Machine-learning estimates for possibly hypothetical materials (not calculations):

[ML-hybrid DFT (HSE06)] SrCaFe(AsO4)2 (P-1): electronic dielectric constant = 3.06
[ML-DFT (r2SCAN)] Fr4La3GdZn4S12 (Cm): high-frequency dielectric constant ε_∞ (r2SCAN) = 4.86
[ML-hybrid DFT (HSE06)] C8H2Ni2O6 (R-3): electronic dielectric constant = 3.07
[ML-DFT (r2SCAN)] Mg3BaO4 (Cmmm): high-frequency dielectric constant ε_∞ (r2SCAN) = 3.53
[ML-hybrid DFT (HSE06)] BiGaO3 (R3c): electronic dielectric constant = 5.26
[ML-hybrid DFT (HSE06)] ZnGa2SeTe3 (P1): electronic dielectric constant = 8.0
[ML-DFT (r2SCAN)] Ba8CaHg7O16 (P-1): high-frequency dielectric constant ε_∞ (r2SCAN) = 3.97
[ML-r²SCAN+rVV10 and HSE06] BeV2F12 (P-1): electronic dielectric constant = 2.48
[ML-hybrid DFT (HSE06)] MgZrIn3Bi3Se12 (Imma): electronic dielectric constant = 10.1
[ML-r²SCAN and r²SCAN+rVV10] Ba2SiTe4 (P21/m): electronic dielectric constant = 6.50
[ML-hybrid DFT (HSE06)] NbAlGa2Sb2O12 (P2): electronic dielectric constant = 4.11
[ML-hybrid DFT (HSE06)] ZnGe3B10Sb2O24 (Pmm2): electronic dielectric constant = 3.12
[ML-DFT (r2SCAN)] Ag2HgSiSe4 (I-4): high-frequency dielectric constant ε_∞ (r2SCAN) = 8.5
[ML-r²SCAN and HSE06] NaPdAlF6 (P-31c): electronic dielectric constant = 2.16
[ML-hybrid DFT (HSE06)] Sr6OPo3S2 (C2/m): electronic dielectric constant = 5.33
[ML-r²SCAN+U and HSE06] Hg2ZnBeTe4 (I-42m): electronic dielectric constant = 8.8
[ML-hybrid DFT (HSE06)] NaCrGe2MoO8 (C2221): electronic dielectric constant = 3.80
[ML-DFT (r2SCAN)] Hf2TeS3 (R-3m): high-frequency dielectric constant ε_∞ (r2SCAN) = 9.1
[ML-hybrid DFT (HSE06)] C11H15NO4 (P21/c): electronic dielectric constant = 2.64
[ML-r²SCAN and r²SCAN+rVV10] BeGa4Sb4S (R3m): electronic dielectric constant = 12.2
[ML-hybrid DFT (HSE06)] MnO2 (P21/c): electronic dielectric constant = 8.8
[ML-r²SCAN and r²SCAN+rVV10] KBi2Te2Pb2Br7 (P-1): electronic dielectric constant = 6.24
[ML-r²SCAN and r²SCAN+rVV10] NaCuIn2Te4 (I-42m): electronic dielectric constant = 9.0
[ML-DFT (r2SCAN)] AgTiVO5 (Pnma): high-frequency dielectric constant ε_∞ (r2SCAN) = 5.34